## triclinic C₁₀H₁₆BrN₂S₄Sb in P1̄
ML-DFT-r2SCAN results
hole effective mass: 9.1 m_0

## Fr4K2ZnO4 in C2
ML-DFT-r2SCAN results
hole effective mass: 6.5 m_0

## tetragonal Cu₂MnO₄ in I4₁/a
ML-DFT-r2SCAN results
hole effective mass: 3.8 m_0

## trigonal K₅As₅Cl₁₈F₁₂ in P3m1
ML-r²SCAN+rVV10 results
hole effective mass: 4.5 m_0

## Sr2SmCu2TaO8 in P1
ML-DFT-r2SCAN results
hole effective mass: 0.77 m_0

## monoclinic Na₃Sr₂TaSb₄ in C2/c
ML-DFT-r2SCAN results
hole effective mass: 0.81 m_0

## trigonal SrBiO₂F in P3m1
ML-r²SCAN+rVV10 results
hole effective mass: 2.84 m_0

## CsAgCa2Br6 in I4/mmm
ML-r²SCAN+rVV10 results
hole effective mass: 1.92 m_0

## Rb2PrNpO6 in Fm-3m
ML-DFT-r2SCAN results
hole effective mass: 2.34 m_0

## monoclinic Sr₂SbVS₆ in C2/m
ML-r²SCAN+U results
hole effective mass: 1.87 m_0

## Ti2Co2GaSb in I-42d
ML-DFT-r2SCAN results
hole effective mass: 1.74 m_0

## rhombohedral MnLaAsTe in R3m
ML-r²SCAN+rVV10 results
hole effective mass: 0.97 m_0

## Cs4AuCl3 in P4/mmm
ML-r²SCAN+rVV10 results
hole effective mass: 0.99 m_0

## MnH2I2 in C2/m
ML-r²SCAN+U+rVV10 results
hole effective mass: 1.57 m_0

## trigonal Mg₂ICl₃ in P3̄m1
ML-r²SCAN+rVV10 results
hole effective mass: 1.85 m_0

## hexagonal Sr₃Ir(CN)₃ in P6₃/m
ML-DFT-r2SCAN results
hole effective mass: 2.59 m_0

## rhombohedral Cs₃Zr₇BCl₂₀ in R3̄c
ML-r²SCAN+rVV10 results
hole effective mass: 6.9 m_0

## monoclinic C₈Li₂O₄Cl₄ in P2₁/c
ML-r²SCAN+rVV10 results
hole effective mass: 5.3 m_0

## tetragonal HgInAlS₄ in I4̄
ML-r²SCAN+rVV10 results
hole effective mass: 1.46 m_0

## monoclinic ScLiTe₂ in P2/m
ML-r²SCAN+rVV10 results
hole effective mass: 0.38 m_0

## monoclinic V₂UBr₁₂ in C2/m
ML-r²SCAN+U+rVV10 results
hole effective mass: 6.6 m_0

## monoclinic CaCu₂O₃ in C2/c
ML-r²SCAN, averaged at 300 K, over all directions results
mean hole effective mass m_h*: 1.99 m_0

## RbNiMoO4F in C2/c
ML-DFT-r2SCAN results
hole effective mass: 6.4 m_0

## orthorhombic AuAsP₂O₈ in Pmmm
ML-DFT-r2SCAN results
hole effective mass: 3.5 m_0

## rhombohedral Ba₃ZrMo₂O₉ in R3̄
ML-r²SCAN+U results
hole effective mass: 2.89 m_0

## orthorhombic Ba(ClO₃)₂ (barium chlorate) in Fdd2
ML-DFT-r2SCAN results
hole effective mass: 10.3 m_0

## rhombohedral MnCl₂ (manganese(II) chloride) in R3̄m
ML-r²SCAN+U+rVV10 results
hole effective mass: 2.86 m_0

## monoclinic RbAcSiS₄ in P2₁/m
ML-r²SCAN+rVV10 results
hole effective mass: 1.13 m_0

## monoclinic Hf₂Zn₃Ge₄O₁₅ in C2/m
ML-r²SCAN, averaged at 300 K, over all directions results
mean hole effective mass m_h*: 3.5 m_0

## tetragonal RbIn(PO₄)(OH) in P4₃2₁2
ML-DFT-r2SCAN results
hole effective mass: 7.6 m_0

## monoclinic MgNb₂Ga₄W₂O₁₆ in C2/c
ML-DFT-r2SCAN results
hole effective mass: 7.0 m_0

## orthorhombic O₅H₃N₃ in P2₁2₁2₁
ML-r²SCAN+rVV10 results
hole effective mass: 14.6 m_0